| crystal | theory | electron barrier [eV] |
|---|---|---|
| RuAl(110) in contact with zinc blende-structured BN(110) | ML-r2SCAN+rVV10 with HSE06 band edges | 3.2 |